Ce2H2I3Cl (P3m1)
functional: ML-r2SCAN+rVV10
density: 5.42 g/cm³